crystal  symmetry  case  functional  remark  result
In(ClO3)3  Cc  -  ML-r²SCAN  -  bulk modulus K 16.6 GPa
AgPdTi2F11  C2/m  -  ML-HSE  -  high-frequency dielectric constant ε<sub>∞</sub> 2.64
CrF<sub>7</sub>RbTl<sub>2</sub>  P4/mbm, #127  -  ML-r2SCAN+U and HSE06  -  static relative permittivity 14.6
Bi<sub>3</sub>NbO<sub>7</sub>  C222<sub>1</sub>, #20  nickel interstitial (Ni<sub>i</sub>)  an ML model of the study of a defect (r2SCAN, against HSE06's band edges)  further charges may be stable  ΔE<sub>f</sub> of the defect at midgap under optimal growth conditions for its formation 0.96 eV